Estimates for ideal, clean interfaces

hexagonal Hf(10$\bar{1}$0)/scheelite-type CaZnF$_{4}$(101) | ML-predicted r2SCAN+rVV10 (remark: this method failed a lab check: work of separation) | ideal work of separation: 3.24 J/m²
Pnma PdSi(111) on R-3m Y2C(0001) | ML-predicted r2SCAN+rVV10 | ideal work of separation: 3.04 J/m²
Nb(110) in contact with NaTaO$_{3}$(001) (orthorhombic perovskite type) | ML-predicted r2SCAN+rVV10 (remark: this method failed a lab check: a work of adhesion's change between two substrates) | ideal work of separation: 1.9 J/m²
orthorhombic CaSO$_{4}$(100)/rhombohedral Ge$_{4}$As$_{2}$Te$_{7}$(0001) | ML-predicted r2SCAN+rVV10 | ideal work of separation: 0.24 J/m²
Fd-3m Ti2C(100) on Pm-3m Ti3AlN(110) | ML-predicted r2SCAN+rVV10 | ideal work of separation: 3.88 J/m²
Pm-3n Nb3Ge(100) on Pm-3m TbZn(110) | ML-predicted r2SCAN+rVV10 | ideal work of separation: 3.12 J/m²
tetragonal Pd$_{4}$Se(100)/orthorhombic AlGaN$_{2}$(100) [wurtzite (11-20)] | ML-predicted r2SCAN+rVV10 (remark: this method failed a lab check: work of separation) | ideal work of separation: 2.56 J/m²
tetragonal Cu$_{2}$ZnSiTe$_{4}$(110)/tetragonal AgAlSe$_{2}$(101) | ML-predicted r2SCAN+rVV10 | ideal work of separation: 0.54 J/m²
tetragonal MoO$_{2}$(100)/orthorhombic GdScO$_{3}$(110) | ML-predicted r2SCAN+rVV10 (remark: this method failed a lab check: work of separation) | ideal work of separation: 1.54 J/m²
hexagonal Pt$_{2}$B(0001)/hexagonal Sc$_{5}$Si$_{3}$(0001) | ML-predicted r2SCAN+rVV10 | ideal work of separation: 3.86 J/m²
monoclinic Cu$_{2}$SnS$_{3}$(010)/tetragonal CuInS$_{2}$(110) | ML-predicted r2SCAN+rVV10 | ideal work of separation: 1.33 J/m²
Pm-3m HfRu(110) on P-6m2 TaN(10-10) | ML-predicted r2SCAN+rVV10 | ideal work of separation: 3.18 J/m²
body-centered cubic Ta(110)/orthorhombic Ti$_{6}$Ge$_{5}$(011) | ML-predicted r2SCAN+rVV10 | ideal work of separation: 3.69 J/m²
orthorhombic BaAg$_{2}$(011)/cubic InP(110) | ML-predicted r2SCAN+rVV10 (remark: this method failed a lab check: work of separation) | ideal work of separation: 1.13 J/m²
monoclinic Pd$_{5}$B$_{2}$(100)/tetragonal Mo$_{5}$Si$_{3}$(101) | ML-predicted r2SCAN+rVV10 | ideal work of separation: 4.03 J/m²
P-3m1 TiTe2(0001) on Fm-3m BaF2(111) | ML-predicted r2SCAN+rVV10 (remark: this method failed a lab check: work of separation) | ideal work of separation: 0.22 J/m²